TiAl<sub>8</sub> in C2/m, titanium–aluminum anti-site defect pair, charge: 0
functional: ML-r²SCAN
total energy change on exchanging the positions of two nearby atoms: 0.83 eV